# ML estimates for real and hypothetical materials

[ML-r2SCAN+rVV10] Fd-3m ScNi2(100) on Fddd TiSi2(111) (remark: this method failed a lab check): work of separation = 3.74 J/m²
[ML-r2SCAN+rVV10] Pm-3m HoMg(100) on P42/mnm GeO2(100) (remark: this method failed a lab check): work of separation = 4.74 J/m²
[ML-r2SCAN+rVV10] SiC(110) (F-43m)/rhombohedral TlErS2(0001) (remark: this method failed a lab check): work of separation = 0.39 J/m²
[ML-r2SCAN+rVV10] TiSi2(010) (Cmcm)/cubic YB12(111) (remark: this method failed a lab check): work of separation = 4.65 J/m²
[ML-r2SCAN+rVV10] Fm-3m YB12(110) on P21/c La2SiO5(100) (remark: this method failed a lab check): work of separation = 1.64 J/m²
[ML-r2SCAN+rVV10] SiC(110) (F-43m)/hexagonal Li3P(10-11) (remark: this method failed a lab check): work of separation = 1.55 J/m²
[ML-r2SCAN+rVV10] I41/a SrMoO4(001) on Pnma TiSi(110) (remark: this method failed a lab check): work of separation = 1.28 J/m²
[ML-r2SCAN+rVV10] rhombohedral NaYS2(0001)/hexagonal InN(0001)A (remark: this method failed a lab check): work of separation = 1.15 J/m²
[ML-r2SCAN+rVV10] rhombohedral PdCoO2(01-15)/tetragonal Ba2ZrO4(001) (remark: this method failed a lab check): work of separation = 1.52 J/m²
[ML-r2SCAN+rVV10] cubic VN(100)/perovskite Ti3AlC(110) (remark: this method failed a lab check): work of separation = 3.70 J/m²
[ML-r2SCAN+rVV10] Pnma LaRhO3(001) on R-3m Sr2NI(0001) (remark: this method failed a lab check): work of separation = 0.54 J/m²
[ML-r2SCAN+rVV10] orthorhombic TiGe2(111)/tetragonal LaCuOSe(100) (remark: this method failed a lab check): work of separation = 0.81 J/m²